Crystal & Symmetry & Functional & Result \\
\hline
Zn$_2$CoIr$_3$Sn$_4$ & R$\bar{3}$ & ML-r2SCAN & shear modulus μ 42.7 GPa \\
SnGeTeSe & P21/m & ML-r²SCAN+rVV10 & average electron effective mass 0.239 m₀ \\